Approximate values from a learned model for possibly hypothetical materials.

## C14H9NOS in P21
ML-r2SCAN+rVV10 results
effective mass of electrons: 6 m_0

## C14H8Br2 in P2_1, no. 4
ML-r2SCAN+rVV10 results
effective mass of electrons: 4 m_0

## Al3NbO6 in Cmcm, no. 63
ML-HSE06 with spin-orbit coupling where it matters, over all directions results
effective mass of electrons: 2.1 m_0

## Li4As2O7 (lithium diarsenate) in P-1, no. 2
ML-DFT (r2SCAN) results
effective mass of electrons: 0.6 m_0

## BaSr2Ta2Si2N8 in Pca2_1, no. 29
ML-DFT (r2SCAN) results
effective mass of electrons: 1.7 m_0

## S12H16Cl3Cu3N4 in P-1, no. 2
ML-r2SCAN+rVV10 results
effective mass of electrons: 9 m_0

## La2H8Br3InNO in P-1
ML-r2SCAN+rVV10 results
effective mass of electrons: 3 m_0

## BaGeV2O8 in I4/mmm
ML-DFT (r2SCAN) results
effective mass of electrons: 2.8 m_0

## V2CoIrSi2 in Pm
ML-DFT (r2SCAN) results
effective mass of electrons: 0.4 m_0

## Zr2SnO6 in Pc, no. 7
ML-r2SCAN+rVV10 results
effective mass of electrons: 1.1 m_0

## Na5GaS4 in P2_1/m, no. 11
ML-DFT (r2SCAN) results
effective mass of electrons: 0.3 m_0

## K2PbThS4 in P2/m, no. 10
ML-r2SCAN+rVV10 results
effective mass of electrons: 1.0 m_0